Values estimated by a neural network for known or invented materials (not first-principles results):

According to ML-DFT (r2SCAN), Sn2TiZr2HfGe2 (P2/m) has an imaginary part of the interband dielectric function at 1.5 eV of 23.

According to ML-r2SCAN+rVV10, Y5Fe8P12Pd15 (Pmn21) has a cohesive energy of 5.0 eV atom⁻¹.

According to ML-DFT (r2SCAN), Mg8RhPd2 (Immm) has a single-crystal elastic constant C11 of 105 GPa.

At the ML-r2SCAN+rVV10 level, Hf3CoS6 (R32) shows an energy of the lowest non-ferromagnetic order relative to the ferromagnetic state of -5 meV per magnetic atom.

According to ML-DFT (r2SCAN), NiCo2Sc3 (P4/mmm) has an electronic DOS at the Fermi energy of 0.40 per eV per atom.

At the ML-r2SCAN+U level, C5H11Cl2O3V (P-1) shows a bulk modulus under hydrostatic loading of 13 GPa.

According to ML-r2SCAN+U+rVV10 and HSE06, RuMn2Ra3O9 (R3m) has an absolute value of the hydrostatic piezoelectric charge coefficient of 3.5 pC/N.

According to ML-DFT (r2SCAN), Nb12WO33 (P1) has a bulk modulus under hydrostatic loading of 163 GPa.

At the ML-DFT (r2SCAN) level, Hf2Tb2Ba2Te5O4 (Cc) shows an electron density-of-states effective mass of 1.2 mₑ.

According to ML-DFT (r2SCAN), Mg3Ta5Cu4Si2Pt6 (P2/m) has a ħω of the lowest plasmon of 18 eV.

At the ML-DFT (r2SCAN) level, SrTi2Ag (P4/mmm) shows an imaginary part of the interband dielectric function at 0.5 eV of 41.

According to ML-r2SCAN+rVV10, Bi4Ag2Ca3 (P21) has a Θ_D from the first moment of the phonon DOS of 185 K.